These calculated values have been blurred a little, so none is exact.

The table lists the approximate r2SCAN+rVV10 with HSE06 band edges n-type Schottky barrier for P63/mmc Mg(10-10) on Pnnm InS(101) (remark: this method failed a lab check: a barrier's change between two metals on one substrate) as about 0.16 eV.
Approximate r2SCAN with HSE06 band edges n-type Schottky barrier for NbRh on GaSb(001) (remark: this method failed its lab check): about 0.2 eV.
The predicted n-type Schottky barrier for Pnnm PtGe2(101) on I4/mmm Ca4P2O(001) (remark: this method failed a lab check: a barrier's change between two metals on one substrate), using approximate r2SCAN+rVV10 with HSE06 band edges, is 1.20 eV.
Based on approximate r2SCAN with HSE06 band edges, the n-type Schottky barrier for the YRh2/silicon(110) contact (remark: this method failed its lab check) is estimated at about 0.89 eV.
We report the approximate r2SCAN+rVV10 with HSE06 band edges n-type Schottky barrier for Pmmn Cu3Al(001) on F-43m GaP(110) (remark: this method failed a lab check: a barrier's change between two metals on one substrate) as 1.08 eV.
Our approximate r2SCAN+rVV10 with HSE06 band edges estimate of the n-type Schottky barrier for the copper monotelluride (001) (Pmmn)/copper indium telluride (001) (I-42d) interface (remark: this method failed a lab check: a barrier's change between two metals on one substrate) is about -0.27 eV.
Turning to the scandium/β-Ga2O3(-201) contact (remark: this method failed its lab check), the approximate r2SCAN with HSE06 band edges n-type Schottky barrier amounts to about 0.12 eV.
The approximate r2SCAN with hybrid band edges prediction for the CBO (La0.5Ta0.5O1.71N0.19 minus InGaAs2) of a film of amorphous La0.5Ta0.5O1.71N0.19 on InGaAs2 (remark: a learned potential made the glass; this method failed its lab check) is about 2.43 eV.
